Estimated by a model fitted to DFT

monoclinic HfO2, Mg atom occupying a Hf site next to Si at an O site / ML-predicted HSE06 / neutral binding energy 5.55 eV